Compound; Symmetry; Functional; Elastic shear modulus [GPa]
Ir3B4; Immm; ML-DFT (r2SCAN); 90